These calculated values have been blurred a little, so none is exact

{"compound": "gallium nitride", "system": "Ca substituting for Ga complexed with F substituting for N", "method": "approximate HSE06 hybrid DFT", "binding energy Eb (positive if bound) for neutral defects [eV]": 3.32}
{"compound": "hafnia", "space_group": "Pca21, orthorhombic", "system": "Ta substituting for Hf", "method": "approximate HSE06 hybrid DFT", "remark": "some electrons of Ta_Hf(-3) may be the host's own; some electrons of Ta_Hf(-4) may be the host's own", "(-3/-4) transition level above the valence band [eV]": 5.83}